Estimates, from a fitted model

Columns: ML-estimated Vickers hardness H_V [GPa]; ML-estimated Debye temperature [K]
AlRh5 | 2.51 450
Sm2Ni1.93Zn0.01Cd0.99 | 3.48 230
Ta6Mn13Ir2 | 10.6 370
EuAu6 | 1.84 160
TaWIr2 [Fm-3m] | 6.9 320
Fe4Ti(SO)4 | 4.66 390
B6Li | 27.8 1100
LiAs2 | 2.87 290
cubic HfVAg [Im-3m] | 3.41 260
cubic Nb1.7Cr1.3 [Fd-3m] | 7.1 400
Fe0.89Os0.016Ni0.064Co0.03As2 | 8.1 470
SbSiW | 7.4 390
ZnCoNiPt | 2.64 320
Li2Sn3N2O12 | 2.02 370
HgCeAgS3 | 1.57 200
TlH3 | 1.11 160